These calculated values have been blurred a little, so none is exact

crystal & space group & case & method & remark & result \\
\hline
α-quartz SiO2 & - & nearest-neighbour configuration of the Hf_Si substitutional defect and an interstitial Cu atom & approximate HSE06 & - & binding energy (positive if they attract) (Hf_Si(0) + Cu_i(+2) → Hf_Si–Cu_i(+2)) 0.54 eV \\
4H-SiC & P63mc & Si_C-C_i complex & approximate HSE06 & - & binding energy (positive if they attract) (Si_C(0) + C_i(0) → Si_C–C_i(0)) 1.32 eV \\
monoclinic HfO2 & - & complex of Ca substituting for Hf and a S_O substitution & approximate HSE06 & - & energy released by the reaction Ca_Hf(-2) + S_O(0) → Ca_Hf–S_O(-2) 0.54 eV \\
wurtzite ZnO & - & nearest-neighbour configuration of H at an interstitial site and interstitial H & approximate HSE06 & - & fixed-charge binding energy (q = 0) -0.01 eV \\
diamond cubic Si & Fd-3m & P on the Si sublattice as a nearest neighbour of Sb on the Si sublattice & approximate HSE06 & - & complex binding energy, P_Si(+1) + Sb_Si(+1) + 2 e⁻ → P_Si–Sb_Si(0) 0.77 eV \\
β-Ga2O3 & - & single C atom replacing O adjacent to Hf occupying one Ga site & approximate HSE06 & the host may rearrange around C_O–Hf_Ga(+2) & defect-pair binding energy for C_O(+1) + Hf_Ga(+1) → C_O–Hf_Ga(+2) -0.02 eV \\
wurtzite AlN & - & S on N's site next to interstitial N & approximate HSE06 & the host may rearrange around S_N–N_i(+2) & energy gain upon S_N(+1) + N_i(+1) → S_N–N_i(+2) -1.21 eV \\
cubic BN & - & nearest-neighbour configuration of Be occupying one B site and one C atom in place of a host B atom & approximate HSE06 & - & binding energy (positive if they attract) (between neutral defects) 6.22 eV \\
bixbyite In2O3 & - & vacancy left by a missing O atom with Ti substituting for In as its nearest neighbour & approximate HSE06 & - & binding energy of the pair in charge state +1 -0.36 eV \\
alpha-Al2O3 & - & Zn at an Al site beside La replacing an Al atom & approximate HSE06 & - & binding energy of the +1 complex 0.28 eV \\
wurtzite GaN & - & magnesium in place of one gallium atom beside arsenic substituting for nitrogen & approximate HSE06 & As_N–Mg_Ga can rearrange into a lower defect & binding energy (positive if they attract) (As_N(+1) + Mg_Ga(-1) → As_N–Mg_Ga(0)) 0.22 eV \\
monoclinic ZrO2 & P21/c & Al_Zr-La_Zr pair & approximate HSE06 & the host may rearrange around Al_Zr–La_Zr(0); the host may rearrange around Al_Zr(+1); the host may rearrange around La_Zr(+2) & complex binding energy with E_F at the host's own trapped hole's level 1.68 eV \\
zinc-blende GaAs & - & C on As's site next to Mg on Ga's site & approximate HSE06 & - & neutral-state association energy 0 eV \\
diamond & - & Al_C-Be_C complex & approximate HSE06 & - & binding energy of the pair in charge state -1 4.81 eV \\
HfZrO4 & Pc & scandium substituting for hafnium beside lanthanum replacing a hafnium atom, an ordered alloy & approximate HSE06 & - & binding energy (positive if they attract) (La_Hf(-1) + Sc_Hf(-1) → La_Hf–Sc_Hf(-2)) -0.31 eV \\
tungstenite (WS2) & P63/mmc & nearest-neighbor pair of a hydrogen interstitial and a vacancy on the tungsten site & approximate HSE06 & - & binding energy (positive if they attract) (v_W(-2) + H_i(0) → v_W–H_i(-2)) 2.32 eV \\
rutile SnO2 & P42/mnm & complex of substitutional Sb on the Sn site and the Nb-on-Sn substitution at nearest-neighbour separation & approximate HSE06 & - & binding energy with the Fermi level at the valence band's top -0.39 eV \\
cubic CaF2 & - & Y occupying one Ca site directly beside one Na atom in place of a host Ca atom & approximate HSE06 & the host may rearrange around Na_Ca–Y_Ca(-2); the host may rearrange around Y_Ca(-1) & pair binding energy for a Fermi level at the conduction band's bottom -0.57 eV \\
bulk 2H-MoS2 & - & nearest-neighbor pair of a H atom at an interstitial site and W at a Mo site & approximate HSE06 & - & energy gain upon W_Mo(0) + H_i(-1) → W_Mo–H_i(-1) -0.15 eV \\
diamond-cubic Ge & Fd-3m & Sn at a site normally held by Ge directly beside As substituting for Ge & approximate HSE06 & - & neutral-state association energy -0.41 eV \\
rutile GeO2 & - & F on O's site next to a vacancy of Ge & approximate HSE06 & F_O–v_Ge(+2) can rearrange into a lower defect; the host may rearrange around F_O–v_Ge(+2); a lower state of F_O–v_Ge(+2) may be missing; F_O–v_Ge can rearrange into a lower defect; v_Ge(0) can rearrange into a lower defect; the host may rearrange around v_Ge(0); v_Ge can rearrange into a lower defect & binding energy at E_F = the valence band's top 1.99 eV \\